Neural-network predictions for materials that may not exist (not calculations)

Q: What does ML-r2SCAN+rVV10 give for I41md TaAs(103) on P-3m1 SrZn2As2(10-11) (remark: this method failed a lab check)?
A: The work of separation is 0.73 J/m².

Task: estimate the ML-r2SCAN result for Pt$_5$Mg$_3$ (Cmcm).
Answer: plasma frequency 3.95 eV